formula, symmetry, case, theory, remark, result
amorphous Sn77Mo13Mg10 oxide, -, -, ML-r2SCAN+rVV10, a learned potential made the glass, E-modulus 117 GPa
CoMg₃Si₄, #123, (102) surface, an ML model of the study of adsorption in HSE06+D4 (starting from r2SCAN's structures), -, energy change on hydrogen adsorption using the HSE06 hybrid functional with Grimme's D4 dispersion -0.5 eV
Be₁₅Fe₂Hg₁₅S₃₂, #160, "Feᵢ, in the growth environment that most promotes this defect", ML-r2SCAN with HSE06 band edges, further charges may be stable, formation energy with the Fermi level at midgap 1.8 eV
"GaAs(100) (F4̄3m) with a CsAu(110) (Pm3̄m) overlayer, fit 2", -, -, ML-r2SCAN+rVV10 with HSE06 band edges, -, ΔEv (film relative to the substrate) -0.3 eV